Values estimated by a neural network for real and hypothetical materials:

Q: What does ML-r2SCAN meta-GGA give for BaMg6Zn2Hg6Pd4 in P2/m?
A: The localized surface plasmon resonance quality factor −ε_1/ε_2 at 633 nm is 0.92.

Task: estimate the ML-r2SCAN meta-GGA result for Sc6Li5Zn in Cmmm.
Answer: localized surface plasmon resonance quality factor −ε_1/ε_2 at 633 nm 0.41

Q: What does ML-r2SCAN meta-GGA give for PtGa₅ in P4/mmm?
A: The localized surface plasmon resonance quality factor −ε_1/ε_2 at 633 nm is 0.29.

Q: What does ML-r2SCAN meta-GGA give for HfTiTa14 in Cmmm?
A: The localized surface plasmon resonance quality factor −ε_1/ε_2 at 633 nm is 0.89.

Q: What does ML-r2SCAN meta-GGA give for TiNbMnRu in P4mm?
A: The localized surface plasmon resonance quality factor −ε_1/ε_2 at 633 nm is 0.00.

Task: estimate the ML-r2SCAN meta-GGA result for Ho2Ni2Hg in Cmmm.
Answer: localized surface plasmon resonance quality factor −ε_1/ε_2 at 633 nm 0.30

Task: estimate the ML-r2SCAN meta-GGA result for BaAuRh₆ in R32.
Answer: localized surface plasmon resonance quality factor −ε_1/ε_2 at 633 nm 0.54

Task: estimate the ML-r2SCAN meta-GGA result for Tb2Tc3Ga in R-3m.
Answer: localized surface plasmon resonance quality factor −ε_1/ε_2 at 633 nm 0.25

Task: estimate the ML-r2SCAN meta-GGA result for TiAl₁₂ in Cmmm.
Answer: localized surface plasmon resonance quality factor −ε_1/ε_2 at 633 nm 0.70

Q: What does ML-r2SCAN meta-GGA give for Ba₂Sr in R3̄m?
A: The localized surface plasmon resonance quality factor −ε_1/ε_2 at 633 nm is 0.69.

Q: What does ML-r2SCAN meta-GGA give for Ba₂PtAl₆ in P3̄m1?
A: The localized surface plasmon resonance quality factor −ε_1/ε_2 at 633 nm is 0.24.

Task: estimate the ML-r2SCAN meta-GGA result for Bi₂AuScGa in P2₁/m.
Answer: localized surface plasmon resonance quality factor −ε_1/ε_2 at 633 nm 0.07

Task: estimate the ML-r2SCAN meta-GGA result for Pt₂GaSn in Pmmn.
Answer: localized surface plasmon resonance quality factor −ε_1/ε_2 at 633 nm 0.57

Q: What does ML-r2SCAN meta-GGA give for Si15Ag2Sn3Pd19 in R3m?
A: The localized surface plasmon resonance quality factor −ε_1/ε_2 at 633 nm is 0.12.

Q: What does ML-r2SCAN meta-GGA give for BaAg₁₀Mg₂ in Fmmm?
A: The localized surface plasmon resonance quality factor −ε_1/ε_2 at 633 nm is 2.07.

Task: estimate the ML-r2SCAN meta-GGA result for Y₂MnAl₃ in R3̄m.
Answer: localized surface plasmon resonance quality factor −ε_1/ε_2 at 633 nm 0.21